# Surrogate-model predictions for possibly hypothetical materials (not simulated directly)

junction between YScO3 and SrSnO3 on a (001) CaZrO3 substrate / an ML model of a dielectric-dependent hybrid+SOC (remark: this method failed a lab check) / CBM of SrSnO3 relative to YScO3: -2.98 eV
(11-20) SnGe2O5 surface (P-3) / ML-r2SCAN+rVV10 / ionization energy: 6.26 eV
a-SnO2-Al2O3-ZnO (24.1 mol% ZnO and 20.5 mol% Al2O3, balance SnO2) / ML-r2SCAN+rVV10 (remark: a learned potential made the glass) / formation energy per atom: -2.19 eV per atom
SnNb2O6 (100) [C2/c]/AlAs (111)A [F-43m] heterointerface / ML-r2SCAN+rVV10 with HSE06 band edges / VBM of SnNb2O6 relative to AlAs: -1.09 eV
ordered Hf1.5Ti1.5MoP2 (I4/mmm) / ML-DFT-r2SCAN (remark: without LO-TO splitting) / maximum zone-center phonon frequency (no LO-TO splitting): 424 cm-1
Nb8FeB12Ir3Pt4 (Cmcm) / ML-DFT-r2SCAN / ΔEf: -0.68 eV per atom
Ca3Si5 (Fdd2) / ML-DFT-r2SCAN / Drude plasma frequency: 1.62 eV
Lu2Y2Ge3 (Pm) / ML-DFT-r2SCAN / ΔEf: -0.94 eV per atom
PrRhIn4 (Cmcm) / ML-r2SCAN+rVV10 / bulk modulus K: 81 GPa
rutile-structured GeO2 (100) covered by V (110) / ML-r2SCAN+rVV10 (remark: this method failed a lab check) / work of separation W_sep: 4.19 J/m^2
Mg6GaSi2 (Immm) / ML-DFT-r2SCAN / predicted band gap: 0.00 eV
Ra3Pd2 (P63/mmc), (Ra_Pd + Pd_Ra) defect complex, charge: 0 / ML-DFT-r2SCAN / total energy change on exchanging the positions of two nearby atoms: 3.19 eV
VCo2SnPd2Ru6 (R3m) / ML-DFT-r2SCAN / bulk modulus K: 237 GPa
TaRuOsIn (F-43m) / ML-DFT-r2SCAN / electrical resistivity at 300 K: 25.5 μΩ cm
amorphous Ge42Al17Zr41 / ML-r2SCAN with HSE06's shift (remark: a learned potential made the glass; this method failed a lab check) / predicted Tauc band gap: 2.47 eV
ordered K0.5Na0.5BiTe2 (R-3m) / ML-GW (G₀W₀@r2SCAN) / predicted band gap: 1.58 eV
(311) Na3Co2F7 surface (C2), from the bulk band edges / ML-DFT-HSE06 / ionization energy: 6.58 eV
ordered Cd0.5Hg0.5SiAg2Te4 (P21) / ML-HSEsol / predicted band gap: 1.28 eV
LaCuRh2AuO7 (R3m) / ML-r2SCAN+U / G: 38.8 GPa
Cu3NbTe4 (P-43m), W on the Nb site / ML-DD-RSH-CAM (remark: further charges may be stable) / (0/+) level relative to the valence band maximum: 1.04 eV
Mg2Tl3Zn4Sb3O18 (R3) / ML-DFT-r2SCAN / low-frequency dielectric constant: 14.6
amorphous Al48Sb37Y15 oxide / ML-DFT-r2SCAN (remark: a learned potential made the glass) / formation energy per atom: -2.69 eV per atom
Ti2Zn7CrO14 (P21) / ML-PBEsol+U / low-frequency dielectric constant: 15.1
TbGa31O48 (P1) / ML-r2SCANh (remark: 4f levels left out) / predicted band gap: 4.13 eV